## Cmc2₁ Ge₂ON₂(100)/Fm3̄m magnesium oxide (100) interface
ML-r²SCAN+rVV10 results
remark: this method failed a lab check
work of separation: 1.25 J/m^2

## F4̄3m zinc telluride (110)/Fm3̄m niobium nitride (100) interface
ML-r²SCAN+rVV10 results
remark: this method failed a lab check
work of separation: 0.74 J/m^2

## P4/mmm FePd(001) on Pm-3m TlCl(110)
ML-r²SCAN+rVV10 results
remark: this method failed a lab check
work of separation: 1.17 J/m^2

## Fm3̄m PtIn₂(111)/Pnma dicobalt silicide (101) interface
ML-r²SCAN+rVV10 results
remark: this method failed a lab check
work of separation: 2.60 J/m^2

## Immm LiC(112)/R3̄m arsenic(0001) interface
ML-r²SCAN+rVV10 results
remark: this method failed a lab check
work of separation: 0.36 J/m^2

## P3̄1c Ti₆O(101̄1)/P3̄m1 Sb₂Te(0001) interface
ML-r²SCAN+rVV10 results
remark: this method failed a lab check
work of separation: 2.77 J/m^2

## I4₁md tantalum phosphide (103)/P4₃2₁2 zinc diphosphide (001) interface
ML-r²SCAN+rVV10 results
remark: this method failed a lab check
work of separation: 1.10 J/m^2

## Cmcm chromium monoboride (010)/P6̄2m palladium silicide (112̄1) interface
ML-r²SCAN+rVV10 results
remark: this method failed a lab check
work of separation: 3.92 J/m^2

## F4̄3m cadmium telluride (110)/P6₃mc cadmium selenide (101̄0) interface
ML-r²SCAN+rVV10 results
remark: this method failed a lab check
work of separation: 0.40 J/m^2

## I4₁/amd yttrium disilicide (001)/Pnma nickel monosilicide (111) interface
ML-r²SCAN+rVV10 results
remark: this method failed a lab check
work of separation: 2.91 J/m^2

## P63/mmc Cr2AlC(0001) on P63/mmc AgCoO2(0001)
ML-r²SCAN+rVV10 results
remark: this method failed a lab check
work of separation: 2.64 J/m^2

## Pm3̄n tungsten(100)/Pnma barium carbonate (100) interface
ML-r²SCAN+rVV10 results
remark: this method failed a lab check
work of separation: 1.33 J/m^2